{"formula": "Sm2O2CN2", "sg": "P-3m1", "xc": "ML-DFT-r2SCAN", "intensity of the strongest IR band [km/mol]": 4277}
{"formula": "ThGeO3", "sg": "I41/a", "xc": "ML-DFT-r2SCAN", "intensity of the strongest IR band [km/mol]": 1231}
{"formula": "AcO4N", "sg": "Aem2", "xc": "ML-r²SCAN+rVV10 and r²SCAN", "intensity of the strongest IR band [km/mol]": 1186}
{"formula": "Ga2Te3", "sg": "Cc", "xc": "ML-r²SCAN+rVV10 and r²SCAN", "intensity of the strongest IR band [km/mol]": 157}
{"formula": "Mg2Rb3Cl7", "sg": "I4/mmm", "xc": "ML-r²SCAN+rVV10 and r²SCAN", "intensity of the strongest IR band [km/mol]": 746}
{"formula": "Ta2Ba4TeO12", "sg": "R3m", "xc": "ML-DFT-r2SCAN", "intensity of the strongest IR band [km/mol]": 3594}
{"formula": "VAlO4", "sg": "Cmcm", "xc": "ML-DFT-r2SCAN", "intensity of the strongest IR band [km/mol]": 1401}
{"formula": "Cs3ErP2O8", "sg": "P-3m1", "xc": "ML-DFT-r2SCAN", "intensity of the strongest IR band [km/mol]": 4743}
{"formula": "Mo25FeO40", "sg": "P23", "xc": "ML-r²SCAN+U and HSE06", "intensity of the strongest IR band [km/mol]": 8618}
{"formula": "GaCd2AgSe2O2", "sg": "Cm", "xc": "ML-r²SCAN+rVV10 and r²SCAN", "intensity of the strongest IR band [km/mol]": 719}
{"formula": "Ti5O9", "sg": "P1", "xc": "ML-r²SCAN+U and HSE06", "intensity of the strongest IR band [km/mol]": 2483}
{"formula": "TaTlO4", "sg": "Pnc2", "xc": "ML-DFT-r2SCAN", "intensity of the strongest IR band [km/mol]": 1439}
{"formula": "wurtzite LiI", "xc": "ML-r²SCAN+rVV10 and r²SCAN", "intensity of the strongest IR band [km/mol]": 311}
{"formula": "Ba(HSeO3)2", "sg": "P-1", "xc": "ML-r²SCAN+rVV10 and r²SCAN", "intensity of the strongest IR band [km/mol]": 3288}
{"formula": "PtSe2S6", "sg": "C2", "xc": "ML-r²SCAN+rVV10 and r²SCAN", "intensity of the strongest IR band [km/mol]": 158}
{"formula": "TaCu2LiS4", "sg": "P-42m", "xc": "ML-DFT-r2SCAN", "intensity of the strongest IR band [km/mol]": 470}
{"formula": "In2ZnAg2Te5", "sg": "Cm", "xc": "ML-DFT-r2SCAN", "intensity of the strongest IR band [km/mol]": 241}
{"formula": "Ti2MgCaF12", "sg": "P3m1", "xc": "ML-r²SCAN and HSE06", "intensity of the strongest IR band [km/mol]": 2197}
{"formula": "Al2SrS4", "sg": "R-3", "xc": "ML-DFT-r2SCAN", "intensity of the strongest IR band [km/mol]": 758}
{"formula": "RhGaSr3O6", "sg": "R-3c", "xc": "ML-DFT-r2SCAN", "intensity of the strongest IR band [km/mol]": 1530}
{"formula": "ZnSrOTe", "sg": "P63mc", "xc": "ML-r²SCAN+rVV10 and r²SCAN", "intensity of the strongest IR band [km/mol]": 758}
{"formula": "Co2LaO5", "sg": "Pbam", "xc": "ML-r²SCAN+U and HSE06", "intensity of the strongest IR band [km/mol]": 1235}
{"formula": "AlAgSiS4", "sg": "I-4", "xc": "ML-DFT-r2SCAN", "intensity of the strongest IR band [km/mol]": 1177}
{"formula": "Ac2TiO5", "sg": "C2/m", "xc": "ML-DFT-r2SCAN", "intensity of the strongest IR band [km/mol]": 1381}